Crystal & Theory & Remark & Electron tunneling barrier [eV] \\
\hline
amorphous Sc0.8Ga0.2O1.5 deposited on GaN & ML-r2SCAN with hybrid band edges & a learned potential made the glass; this method failed a lab check & 1.60 \\